Estimated by a model fitted to DFT

{"formula": "Ga(010) coating on fluorite-structured CoSi₂(111)", "xc": "surrogate r²SCAN+rVV10", "remark": "this method has passed no lab check, and failed one on pairs that react", "interface separation energy [J/m^2]": 2.6}
{"formula": "Tl(0001) coating on scheelite-structured SrMoO₄(112)", "xc": "surrogate r²SCAN+rVV10", "remark": "this method failed a lab check: a work of adhesion's change between two substrates", "interface separation energy [J/m^2]": 0.5}